Neural-network predictions for real and hypothetical materials

FrCs7Hf12O4F48 [C2/m], at 300 K
functional: ML-r2SCAN
isotope-pure lattice thermal conductivity (LTC): 0.82 W/(m K)